ML-r2SCAN meta-GGA predicts that Ta$_6$PtAl in Pm$\bar{3}$, No. 200 has a shear modulus μ of 96 GPa.